Output of a DFT surrogate for possibly hypothetical materials (not first-principles results).

## crystalline Mo$_3$Zr/Al$_2$O$_3$ interface, with 4.5 O/nm² at the interface
ML-r2SCAN meta-GGA results
remark: a learned potential made the glass; this method failed a lab check
Φ$_m$,eff: 4.16 eV

## IrNi/HfO$_2$ interface, with 4.5 O/nm² at the interface
ML-r2SCAN meta-GGA results
remark: a learned potential made the glass; this method failed a lab check
Φ$_m$,eff: 5.26 eV

## crystalline Cu$_3$HfN$_4$/ZrO$_2$ interface, with 4.5 O/nm² at the interface
ML-r2SCAN meta-GGA results
remark: a learned potential made the glass; this method failed a lab check
Φ$_m$,eff: 4.53 eV

## BeIn/ZrO$_2$ interface
ML-r2SCAN meta-GGA results
remark: a learned potential made the glass; this method failed a lab check
Φ$_m$,eff: 3.72 eV

## AgLa on amorphous HfSiO4
ML-r2SCAN meta-GGA results
remark: a learned potential made the glass; this method failed a lab check
Φ$_m$,eff: 3.72 eV

## W$_3$In/HfO$_2$ interface
ML-r2SCAN meta-GGA results
remark: a learned potential made the glass; this method failed a lab check
Φ$_m$,eff: 4.01 eV

## Ir$_3$Nb/SiO$_2$ interface
ML-r2SCAN meta-GGA results
remark: a learned potential made the glass; this method failed a lab check
Φ$_m$,eff: 4.53 eV

## Sc$_3$Ag/ZrO$_2$ interface
ML-r2SCAN meta-GGA results
remark: a learned potential made the glass; this method failed a lab check
Φ$_m$,eff: 3.60 eV

## PdCa on amorphous ZrO2
ML-r2SCAN meta-GGA results
remark: a learned potential made the glass; this method failed a lab check
Φ$_m$,eff: 3.58 eV

## crystalline ZrRe/Al$_2$O$_3$ interface
ML-r2SCAN meta-GGA results
remark: a learned potential made the glass; this method failed a lab check
Φ$_m$,eff: 3.68 eV

## crystalline Zn$_3$NbC$_4$/ZrO$_2$ interface
ML-r2SCAN meta-GGA results
remark: a learned potential made the glass; this method failed a lab check
Φ$_m$,eff: 3.86 eV

## NiTc/Al$_2$O$_3$ interface
ML-r2SCAN meta-GGA results
remark: a learned potential made the glass; this method failed a lab check
Φ$_m$,eff: 4.37 eV

## Nb$_3$V/Al$_2$O$_3$ interface
ML-r2SCAN meta-GGA results
remark: a learned potential made the glass; this method failed a lab check
Φ$_m$,eff: 3.82 eV

## LuTa/HfSiO$_4$ interface
ML-r2SCAN meta-GGA results
remark: a learned potential made the glass; this method failed a lab check
Φ$_m$,eff: 3.74 eV

## Mn$_3$Al/ZrO$_2$ interface
ML-r2SCAN meta-GGA results
remark: a learned potential made the glass; this method failed a lab check
Φ$_m$,eff: 3.93 eV

## crystalline Ba$_3$AlC$_4$/Al$_2$O$_3$ interface
ML-r2SCAN meta-GGA results
remark: a learned potential made the glass; this method failed a lab check
Φ$_m$,eff: 3.26 eV